Estimates, from a fitted model

Yes — the room-temperature ML-estimated elastic constant C12 of Hf0.08Ti0.92 is 73 GPa.